Rough figures, taken from calculations and perturbed at random

According to approximate r2SCAN, Zr in interstitial configuration carrying total charge +2 in BeO in P63mc (wurtzite) (remark: If the spin changes on the way, to 2 unpaired electrons, the barrier in r2SCAN could be as low as 1.98 eV) has a migration barrier (within the (0 0 1) plane) of 2.44 eV. At the approximate r2SCAN level, Pt_int carrying total charge +2 in 3C-SiC shows a migration enthalpy (in all three dimensions) of 2.25 eV. At the approximate r2SCAN level, Mn(i)^+3 in Y2O3 in Ia-3 (bixbyite, unpaired electrons: 4) (remark: r2SCAN's barrier changed by -0.33 eV from the smaller supercell to the larger, so it may not be converged in the cell's size) shows a diffusion barrier (in all three dimensions) of 1.6 eV. According to approximate r2SCAN, As_i, q = +5 in bixbyite Sc2O3 (remark: r2SCAN's barrier changed by -0.57 eV from the smaller supercell to the larger, so it may not be converged in the cell's size) has a rate-limiting migration barrier (in all three dimensions) of 1.53 eV.